Note: every value here is a machine-learned estimate of the named method's result; none was calculated or measured. Some random noise has been added.

According to ML-predicted r2SCAN+rVV10, the relaxed interfacial work of separation for Sn(100) bonded to ruthenium diboride-type OsB2(210) with Cl at a dose of 5.0e14 cm^-2 in between (remark: this method has passed no lab check, and failed one on pairs that react) equals about 0.5 J/m².
With exchange and correlation described by ML-predicted r2SCAN, the relaxed separation work for a layer of Mo(110) on a substrate of Co2Si-type Ni2Si(100) with Cl at 9.0 atoms per nm² sandwiched between them (remark: not checked against measurements) is 0.22 J/m2.
Question: For amorphous Nb2O5 on Si(001) with an extra Fe atom between lattice sites at the interface (remark: an idealized interface; a learned potential made the glass), what is the segregation energy (negative when the best interface site is more stable than a site inside the semiconductor) in ML-predicted r2SCAN? Answer: -0.7 eV.
For the neutral binding energy (referenced to the two isolated neutral defects, positive if pairing is favoured) of the 1NN complex of Br occupying one F site with the O_i defect in fluorite CaF2, ML-predicted HSE06 yields 0.6 eV.
Q: What is the ML-predicted HSE06 defect-pair binding energy for a pair of adjacent defects in β-Ga2O3 comprising substitutional As on the O site and interstitial Mo (remark: all defects neutral)? A: about 2.6 eV.
The ML-predicted r2SCAN prediction for the best-site segregation energy (interface minus semiconductor interior) of amorphous HfO2 on Ge(001) with an extra Li atom between lattice sites at the interface (remark: an idealized interface; a learned potential made the glass) is -2.9 eV.
For the binding energy (drop in energy from two distant neutral defects to one neutral pair) for germanium with substitutional Te on the Ge site sitting right next to the S_i defect, the ML-predicted HSE06 value is 0.9 eV.
The ML-predicted r2SCAN+rVV10 data give the relaxed interfacial work of separation for the W(110)/polar orthorhombic hafnia-type ZrO2(110) stack with 0.55 ML of O between the layers (remark: this method failed a lab check: a work of adhesion's change between two substrates) as 1.58 J/m².
The ML-predicted HSE06 number for the pair binding energy (neutral charge states, negative if unbound) of the Ni_i defect and one Pd atom in an interstitial position in adjacent positions in the Si (Fd-3m) lattice is 0.5 eV.
System: Ge containing one Sb atom in place of a host Ge atom and interstitial Mn as nearest neighbours; functional: ML-predicted HSE06; defect-pair binding energy (all species neutral, positive for attraction): about 0.4 eV.
